crystal, symmetry, case, functional, remark, result
monoclinic Ba2Nb2O5N, Pm, "neutral V_O defect, oxygen-rich environment", ML-r²SCAN, -, ΔE_f 6.19 eV
Fddd RuGa2(001) on Pnma GeS(001), -, -, ML-r2SCAN+rVV10, this method failed a lab check, interface separation energy 1.18 J m-2